Calculated results with some random noise added

When a H_i interstitial beside Nb substituting for Hf in monoclinic HfO2 is calculated with approximate HSE06, the (+2/+1) level measured from the valence band maximum is 2.91 eV.

We ran approximate HSE06 on interstitial N beside C on the Si site in 4H-SiC (space group P63mc) (remark: C_Si–N_i(+1) can rearrange into a lower defect; the host may rearrange around C_Si–N_i(+1); C_Si–N_i(0) can rearrange into a lower defect; C_Si–N_i can rearrange into a lower defect) and found that its thermodynamic charge transition level (+1/0) from the valence band is 1.87 eV.

We ran approximate HSE06 on a complex of a vacancy on the S sublattice and interstitial H at nearest-neighbour separation in 2H-MoS2 and found that its thermodynamic charge transition level (0/-1) from the valence band is 0.52 eV.

When a fluorine interstitial beside germanium on the gallium site in wurtzite GaN (space group P63mc) is calculated with approximate HSE06, the +2/0 level relative to the VBM is 0.32 eV.

When the C_P-C_P pair in zinc-blende InP is calculated with approximate HSE06, the +2/-2 charge-state transition energy above the VBM is 0.77 eV.

When the Al_Zn-V_Zn complex in InGaZnO4 (space group P2/m) (an ordered alloy) is calculated with approximate HSE06 (remark: the host may rearrange around Al_Zn–v_Zn(+2); a lower state of Al_Zn–v_Zn(+2) may be missing), the +2/-1 level, VBM-referenced is 1.37 eV.

We ran approximate HSE06 on S on Ge's site next to Si on Ge's site in diamond-cubic Ge (space group Fd-3m) (remark: at or just beyond a band edge in HSE06) and found that its energy of the 0/-1 transition above the valence band top is 0.64 eV.

We ran approximate HSE06 on the first-neighbour pair formed by the N vacancy and the Ge-on-Si substitution in β-Si3N4 and found that its +1/0 charge-state transition energy above the VBM is 2.75 eV.

When the Al monovacancy and substitutional Be on the Al site on neighbouring sites in zinc-blende AlAs is calculated with approximate HSE06 (remark: the host may rearrange around Be_Al–v_Al(0); Be_Al–v_Al can rearrange into a lower defect), the E(0/-2) − E_VBM is 1.33 eV.

When S on As's site next to Sn on Ga's site in zinc-blende GaAs (space group F-43m) is calculated with approximate HSE06, the +2/0 thermodynamic level (from VBM) is 0.78 eV.

When a nearest-neighbor pair of an oxygen atom at an interstitial site and substitutional hafnium on the aluminum sublattice in alpha-Al2O3 (space group R-3c) is calculated with approximate HSE06, the thermodynamic charge transition level (+2/+1) from the valence band is 0.24 eV.

We ran approximate HSE06 on the 1NN complex of Ni at an interstitial site with S at a site normally held by Si in diamond cubic Si (space group Fd-3m) and found that its ε(+2/+1) above the valence band maximum is 0.89 eV.